junction between β-AlGaO3 and β-Al0.5In0.25Ga1.25O3 grown on β-AlIn0.5Ga0.5O3(010) | an ML model of a dielectric-dependent hybrid + spin-orbit coupling (remark: this method failed a lab check) | conduction band offset of β-Al0.5In0.25Ga1.25O3 with respect to β-AlGaO3: -0.8 eV
Al0.625Ga0.375As0.0625Sb0.9375/In0.75Al0.25As0.125Sb0.875 on In0.625Al0.375Sb(001) | ML-HSE06 + spin-orbit coupling (remark: this method failed a lab check) | conduction band offset of In0.75Al0.25As0.125Sb0.875 with respect to Al0.625Ga0.375As0.0625Sb0.9375: -0.4 eV